ML estimates for materials that may not exist:

Sr₅Cr₄Ga₁₀Ag₆ in No. 55; ML-r2SCAN meta-GGA; formation energy with spin-orbit coupling: -0.28 eV/atom
FeSb₃Se₈ in No. 166; ML-r2SCAN+rVV10; formation energy with spin-orbit coupling: -0.26 eV/atom